- ML MoSSe (Se side down)/Cd (101̄0) interface: ML-r2SCAN+rVV10 with HSE06 band edges (remark: this method failed a lab check) Ec − EF at the interface 0.7 eV
- (102) Ba₂Ca₂Zn surface (No. 139): ML-DFT (r2SCAN) vacuum work function 2.5 eV
- Fr₂RbTaTe₄ (No. 121): ML-hybrid DFT (HSE06) predicted band gap Eg 2.1 eV
- BeCd₃Se₄ (No. 31): ML-r2SCAN and r2SCAN+rVV10 ion-clamped dielectric constant 6.2
- NiAl (110)/ZrSiO₄ (100) (zircon type) interface: ML-r2SCAN+rVV10 (remark: this method failed a lab check) reversible work per unit area to separate the interface into two free surfaces 0.9 J m-2
- (111̄) LaSb₃Te₆ surface (No. 11), from the bulk band edges: ML-r2SCAN+rVV10 ionization potential (IP) 4.9 eV
- non-crystalline silicon-arsenic-antimony-selenium (17 at.% Si, 15 at.% As, 27 at.% Sb and 41 at.% Se): ML-r2SCAN+D3 (remark: a learned potential made the glass) energy of formation per atom -0.1 eV/atom
- ML MoSSe (Se side down)/Nb₂CS₂ interface: ML-r2SCAN+rVV10 unrelaxed work of separation W_sep 0.4 J m-2